Estimates, from a fitted model

# ML-estimated effective mass [m₀]; ML-estimated E_g [eV]; ML-estimated Debye characteristic temperature [K]; ML-estimated thermal conductivity k [W/(m K)]; ML-estimated thermal expansion coefficient [10⁻⁶ K⁻¹]
CaCo3Re4O12: 3.5, 0.92, 465, 3.6, 8.2
AgBr0.75Cl0.25: 0.28, 2.61, 147, 0.65, 33.1
Ba2.7Sr0.3V2S8: 3.4, 1.63, 232, 0.70, 15.9
BeSnAs2: 0.28, 1.20, 347, 11, 6.4
ScB2AgS5: 2.0, 2.13, 275, 1.7, 11.1
CuAsHO4: 15, 3.15, 385, 3.7, 10.4
Cu0.3625Cd1.0875In1.1Sn0.45O4 (#227): 0.37, 2.46, 370, 3.0, 8.5
Cd1.45In0.3La0.8Sn0.45O4: 0.34, 3.15, 353, 1.8, 11.2
SbI: 0.22, 0.94, 125, 0.9, 31.2
AgIn5O8 (#227): 0.23, 2.65, 364, 6.7, 8.0